Estimates for ideal, clean interfaces

TiAl(101) [P4/mmm]/CaPtF6(01-12) [R-3] stack
functional: surrogate r2SCAN+rVV10
remark: this method failed a lab check: work of separation
work of separation: 3.9 J/m^2

interface between CuAu(101) and Nb2C(01−12)
functional: surrogate r2SCAN+rVV10
remark: this method has passed no lab check, and failed one on pairs that react
work of separation: 3.1 J/m^2

PtGe2(110) [Pnnm]/Rb2Te(110) [Fm-3m] stack
functional: surrogate r2SCAN+rVV10
remark: this method failed a lab check: work of separation
work of separation: 0.7 J/m^2

Al(111) [Fm-3m]/Pa(110) [I4/mmm] stack
functional: surrogate r2SCAN+rVV10
work of separation: 2.7 J/m^2

MgPd(111) [Pm-3m]/Ti3Al(0001) [P63/mmc] stack
functional: surrogate r2SCAN+rVV10
work of separation: 3.4 J/m^2

Ru5Si3(010) [Pbam]/CoGe2(201) [Cmce] stack
functional: surrogate r2SCAN+rVV10
work of separation: 3.3 J/m^2

Sr2Nb2O7(010) [Cmc21]/Co3O4(110) [Fd-3m] stack
functional: surrogate r2SCAN+rVV10
work of separation: 1.2 J/m^2

interface between Pt3Sn(111) and Li-terminated LiAlO2(101)
functional: surrogate r2SCAN+rVV10
remark: this method failed a lab check: a work of adhesion's change between two substrates
work of separation: 0.8 J/m^2

Ir(001) on KMgF3(110) (cubic perovskite structure)
functional: surrogate r2SCAN+rVV10
remark: this method failed a lab check: a work of adhesion's change between two substrates
work of separation: 0.7 J/m^2

TiGe2(010) [Fddd]/CaPtF6(01-12) [R-3] stack
functional: surrogate r2SCAN+rVV10
remark: this method failed a lab check: work of separation
work of separation: 1.6 J/m^2

Fd-3m Mg2GeO4(110) on Pa-3 PtP2(110)
functional: surrogate r2SCAN+rVV10
work of separation: 1.8 J/m^2

CoPt(100) [P4/mmm]/Ta2O5(110) [C2/c] stack
functional: surrogate r2SCAN+rVV10
remark: this method failed a lab check: work of separation
work of separation: 1.3 J/m^2